compound	space group	system	theory	result
Zn$_{5}$Cr$_{6}$Ge$_{2}$Bi$_{3}$O$_{22}$	No. 146	-	ML-r2SCAN shifted to the HSE06 gap	refractive index extrapolated to infinite wavelength 2.17
Ca6FeAs5	P-1	-	ML-DFT-HSE06	refractive index 2.91
Sr3Ga9Cu2	Immm	-	ML-DFT-r2SCAN	cohesion energy 3.14 eV/atom
HfRhIr6	Fm-3m	-	ML-DFT-r2SCAN	cell volume per atom 14.7 Å3/atom
Ge$_{2}$In$_{8}$As	No. 2	-	ML-DFT-r2SCAN	ε″ (interband, 0.5 eV) 112
CrInSbO$_{6}$	No. 102	at 300 K	ML-r2SCAN+U	lattice thermal conductivity of a polycrystal with 100 nm grains 7.6 W/mK
trirutile lithium hexafluorotitanate	-	at 300 K	ML-DFT-r2SCAN	lattice thermal conductivity (k$_{L}$) 2.78 W/mK
Be3Cr3Fe3RuRh6	R3m	-	ML-DFT-r2SCAN	transport spin polarization 19 %
As4TeS3	P63/mmc	-	ML-r2SCAN+rVV10	Debye temperature T$_{D}$ 208 K
NbCu$_{2}$YMg$_{2}$O$_{8}$	No. 123	-	ML-DFT-r2SCAN	θ$_{CW}$ -262 K
SrMg6CrIrRh2	I4/mmm	-	ML-DFT-r2SCAN	universal anisotropy factor A$_{U}$ 0.66
Ni2RuZn	P63/mmc	-	ML-DFT-r2SCAN	reflectance at a wavelength of 550 nm 67.6 %
palladium (100) on top of silicon (100), coincidence cell 2	-	-	ML-r2SCAN+rVV10	interface dipole potential 0.32 eV
NiCa$_{3}$Si$_{6}$	No. 164	-	ML-DFT-r2SCAN	resistivity × MFP, worst axis 53 ×10⁻¹⁶ Ω m²
Mn$_{2}$CSb	No. 194	-	ML-DFT-r2SCAN	magnetisation μ$_{0M}$ 0.004 T
Mo$_{6}$Al$_{4}$Mg$_{12}$Y$_{3}$	No. 113	-	ML-DFT-r2SCAN	ω$_{p}$,min 1.57 eV